Estimated by a model fitted to DFT

the AlF3(11−20) (rhombohedral trifluoride structure)–Ca(001) interface was studied in ML-predicted r²SCAN+rVV10 (remark: this method failed a lab check: a work of adhesion's change between two substrates), where its work of separation equals 0.7 J m⁻². Within ML-predicted r²SCAN+rVV10, Au(001) on ZrN(001) (rock salt structure) (remark: this method has passed no lab check, and failed one on pairs that react) is found to have a work of separation of 2.44 J m⁻². Within ML-predicted r²SCAN+rVV10, MgAl2C2(0001) covered by PdTe2(0001) (remark: this method failed a lab check: work of separation) is found to have a work of separation of 0.82 J m⁻². GaGeTe(0001) covered by monoclinic MoTe2(001) was studied in ML-predicted r²SCAN+rVV10 (remark: this method failed a lab check: work of separation), where its work of separation equals 0.25 J m⁻². Within ML-predicted r²SCAN+rVV10, AlInN2(110) [wurtzite (10-10)] covered by Cu3Ge(100) (remark: this method failed a lab check: work of separation) is found to have a work of separation of 1.73 J m⁻². Within ML-predicted r²SCAN+rVV10, Cs2PbCl6(100) covered by Ba3SiO5(001) is found to have a work of separation of 0.42 J m⁻². Within ML-predicted r²SCAN+rVV10, SrNbO3(101) covered by ThN(100) is found to have a work of separation of 2.31 J m⁻². Within ML-predicted r²SCAN+rVV10, GaGeTe(0001) covered by Li(100) (remark: this method failed a lab check: work of separation) is found to have a work of separation of 1.5 J m⁻².